Output of a DFT surrogate for real and hypothetical materials (not first-principles results)

We ran ML-HSE06 + SOC on the junction between In0.1875Al0.8125N and Al0.8125Ga0.1875N on a (0001) GaN substrate (remark: this method failed a lab check) and found that its hole barrier from the first layer into the second is 0.1 eV.
When a FO4RbSeZn(130) slab (#15) is calculated with ML-r2SCAN meta-GGA, the surface energy is 0.4 J/m².
We ran ML-r2SCAN+rVV10 on a Pt2Si(100)/AlInP2(100) [zincblende (110)] junction (remark: this method failed a lab check) and found that its work of separation is 2.0 J/m².
When a crystalline AlRh/amorphous HfO2 gate stack is calculated with ML-r2SCAN meta-GGA (remark: a learned potential made the glass), the unrelaxed work of separation is 2.1 J/m².
When the junction between β-Al0.75In0.5Ga0.75O3 and β-Al0.25Ga1.75O3 on a (001) β-Al0.75In0.5Ga0.75O3 substrate is calculated with an ML model of a dielectric-dependent hybrid + SOC (remark: this method failed a lab check), the hole barrier from the first layer into the second is 0.0 eV.
When amorphous indium tin gallium oxide (Sn/(In+Sn+Ga) = 0.36, Ga/(In+Sn+Ga) = 0.24) is calculated with ML-r2SCAN meta-GGA (remark: a learned potential made the glass), the static dielectric constant is 15.
When GaP(110) with a β-W(100) overlayer is calculated with ML-r2SCAN+rVV10 with HSE06 band edges (remark: this method failed a lab check), the electron barrier is 1.1 eV.
We ran ML-r2SCAN+rVV10 on a Dy4HgSe2(10-17) slab (#166) and found that its work function is 3.2 eV.
We ran ML-r2SCAN meta-GGA on Mo7Te12ThW (#1) and found that its mean electron mass is 2.2 electron masses.
We ran ML-r2SCAN meta-GGA on Cu8SnZr5 (#82) and found that its energy of formation is -0.2 eV per atom.
When Ir3Ni13Sc3SnSr (#43) is calculated with ML-r2SCAN meta-GGA, the shear modulus is 68 GPa.
When Np9SbSc3Te14 (#147) is calculated with ML-r2SCAN meta-GGA, the predicted band gap is 0.0 eV.
When AsBi2Mg9Sm2Sr (#129) is calculated with ML-r2SCAN, quasi-harmonic to first order, the mean linear thermal expansion at 300 K by r2SCAN is 18 10⁻⁶/K.
We ran ML-r2SCAN+rVV10 with HSE06 band edges on the trigonal La2O3(01-11)/Na2O(111) heterojunction and found that its valence offset (film less substrate) is -0.9 eV.
We ran ML-r2SCAN+rVV10 on P11Tl3 (#8) (300 K) and found that its isotopically pure lattice thermal conductivity is 0.7 W/(m K).
When double perovskite LiO6OsPr2 is calculated with ML-r2SCAN and HSE06, the static permittivity is 19.